Surrogate-model predictions

We ran estimated r2SCAN+rVV10 on Cu$_{6}$Sn$_{5}$(100) with a Sr$_{3}$SnO(110) overlayer and found that its interfacial work of separation is 1.33 J/m².
When YPO$_{4}$(100) with a Ti$_{2}$AlN(10-10) overlayer is calculated with estimated r2SCAN+rVV10 (remark: this method failed a lab check: work of separation), the interfacial work of separation is 0.63 J/m².
When Sr$_{3}$SiO(100) with a cubic SrZrO$_{3}$(110) overlayer is calculated with estimated r2SCAN+rVV10, the interfacial work of separation is 0.75 J/m².
When VB$_{2}$(10-11) with a MoP(10-11) overlayer is calculated with estimated r2SCAN+rVV10, the interfacial work of separation is 3.15 J/m².